formula & space group & functional & bulk resistivity × electron mean free path [×10⁻¹⁶ Ω m²] \\
\hline
La2Cu3Ti4Ga & P-4m2 & ML-r2SCAN & 24 \\
Sc6SbAs3S2 & No. 12 & ML-r2SCAN & 20 \\
Ta9Ti3C6N7O14 & No. 115 & ML-r2SCAN & 55 \\
Mg4Hg2In5 & P2/m & ML-r2SCAN & 12 \\
Y4Ni4In & No. 12 & ML-r2SCAN & 17 \\
ZrAu8Ti2 & P-1 & ML-r2SCAN & 25 \\
Zn4Ag10IrRh & No. 9 & ML-r2SCAN & 16 \\
V3Cr2Ir & P4/mmm & ML-r2SCAN & 13 \\
Pd6InZn & No. 12 & ML-r2SCAN & 14 \\
Al3Pd4Cu & No. 123 & ML-r2SCAN & 9 \\
Ba3ScSe2O9 & No. 164 & ML-r2SCAN & 52 \\
Sr3AuZn & No. 11 & ML-r2SCAN & 27 \\